ML estimates for possibly hypothetical materials

ML-GGA-PBEsol run on La4Ga3O10 in I4/mmm, #139, (001) face finished: work function = 2.82 eV
ML-r²SCAN run on W3Al in Pnnm, #58, (010) face finished: work function = 4.50 eV